Machine-learning estimates, not calculations

Task: estimate the ML-predicted HSE06 result for the Te_O-Y_Hf pair in HfO2 [Pca21].
Answer: reaction energy gain for Te_O(+6) + Y_Hf(-1) → Te_O–Y_Hf(+5) 1.42 eV